- LaNa4Ag5 (P4/mmm): ML-r2SCAN formation energy -0.06 eV/atom
- monoclinic Y<sub>2</sub>C<sub>2</sub>H (#12): ML-r2SCAN formation energy -0.52 eV/atom